Estimated by a model fitted to DFT

1. 4H-SiC, nearest-neighbor pair of interstitial Fe and a B_C substitution: ML-predicted HSE06 energy released by the reaction B_C(-1) + Fe_i(+1) → B_C–Fe_i(0) 1.08 eV
2. ferroelectric orthorhombic HfO2, La substituting for Hf as a nearest neighbour of one Te atom in place of a host O atom: ML-HSE06 binding energy of the +1 complex 0.97 eV
3. rhombohedral LaAlO3, Ta on Al's site next to interstitial Cr: ML-predicted HSE06 binding energy when E_F lies at the valence band's top -1.14 eV
4. β-Ga2O3, single Ti atom replacing Ga and one H atom in an interstitial position on neighbouring sites: surrogate HSE06 reaction energy gain for Ti_Ga(0) + H_i(+1) → Ti_Ga–H_i(+1) 0.02 eV
5. diamond-cubic Ge [Fd-3m], complex of interstitial iron and interstitial oxygen: ML-estimated HSE06 binding energy (positive if they attract) (Fe_i(0) + O_i(0) → Fe_i–O_i(0)) 0.4 eV
6. litharge-type SnO, complex of Sr on the Sn site and Y in place of one Sn atom: estimated HSE06 binding energy, neutral complex from neutral partners -0.02 eV
7. zinc-blende GaP, carbon replacing a phosphorus atom paired with a V_Ga vacancy: ML-estimated HSE06 binding energy (positive if they attract) (C_P(-1) + v_Ga(-2) → C_P–v_Ga(-3)) -0.58 eV
8. HfZrO4 [Pc], Sr substituting for Hf and one Be atom in place of a host Zr atom side by side, an ordered alloy: estimated HSE06 binding energy at E_F = mid-gap -0.05 eV
9. antiferrodistortive SrTiO3, Be on Ti's site next to Y on Ti's site: surrogate HSE06 reaction energy gain for Be_Ti(-2) + Y_Ti(-1) → Be_Ti–Y_Ti(-3) -0.02 eV
10. hafnon, HfSiO4, Mg on Hf's site next to Se on O's site: estimated HSE06 binding energy (positive if they attract) (Fermi level at mid-gap) 0.58 eV
11. wurtzite aluminium nitride, complex of a missing nitrogen atom and the vanadium interstitial: ML-HSE E_b for (v_N-vanadium_i)′′ from v_N′′ + vanadium_i× (positive = bound) 3.37 eV
12. bulk 2H-MoS2, Ca at a site normally held by Mo and one Mn atom in place of a host Mo atom side by side: surrogate HSE06 Fermi-level-dependent binding energy at the valence band's top 0.61 eV
13. wurtzite GaN [P63mc], complex of Re on the Ga site and Sr replacing a Ga atom: estimated HSE06 binding energy associated with Re_Ga(+2) + Sr_Ga(-1) → Re_Ga–Sr_Ga(+1) 1.16 eV
14. anatase TiO2 [I41/amd], vacant O site as a nearest neighbour of interstitial Cu: ML-estimated HSE06 binding energy for v_O(+2) + Cu_i(+1) → v_O–Cu_i(+3) 0.1 eV
15. beta-Si3N4, Hf on Si's site next to interstitial K: estimated HSE06 binding energy with pair and constituents neutral 1.76 eV
16. alpha-Al2O3 [R-3c], 1NN complex of interstitial Cl with one Li atom in place of a host Al atom: ML-estimated HSE06 complex binding energy for total charge -1 1.88 eV